Estimates from a network trained on simulations for materials that may not exist (not simulated directly).

Mn₃Dy₂Si(011̄8) (R3̄m) by ML-r2SCAN → E_vac − EF 3.4 eV
IrHfAs(101̄2) (P6̄2m) by ML-r2SCAN → E_vac − EF 4.1 eV